Properties predicted by machine learning for possibly hypothetical materials

Compound  Space group  System  Functional  Four phonon percent of heat carrying phonons scattering
Sr₈SbGe₂O₁₄  No. 5  at 300 K  ML-DFT (r2SCAN)  16
BaGa₂As₂  No. 10  at 300 K  ML-r2SCAN+rVV10  6
Mg₃As₆Se₄O₈  No. 63  at 300 K  ML-DFT (r2SCAN)  14
Ac₂AsI₂F  No. 72  at 300 K  ML-r2SCAN+rVV10  10
SrCa₂Cr₂Cd₃O₁₁  No. 14  at 300 K  ML-DFT (r2SCAN)  15
MgZrPd₂Sb₂  No. 146  at 300 K  ML-DFT (r2SCAN)  4.4
Zn₂TaO₄  No. 91  at 300 K  ML-r2SCAN+U  9
NdBiO₃  No. 148  at 300 K  ML-DFT (r2SCAN)  11
BaCa₂Al₆Te₁₂  No. 2  at 300 K  ML-r2SCAN+rVV10  17
Cs₂Ga₂As₂O₇  No. 44  at 300 K  ML-DFT (r2SCAN)  26
GdRuO₄  No. 2  at 300 K  ML-DFT (r2SCAN)  8
ZrSnTeSe3  Cmc21  at 300 K  ML-r2SCAN+rVV10  7
ZnAs2  P21/c  at 300 K  ML-DFT (r2SCAN)  8
Sr₂MgSi₂O₇  No. 15  at 300 K  ML-DFT (r2SCAN)  10
Zn₂GeO₄  No. 95  at 300 K  ML-DFT (r2SCAN)  4.4
La₂WO₆  No. 13  at 300 K  ML-DFT (r2SCAN)  5.4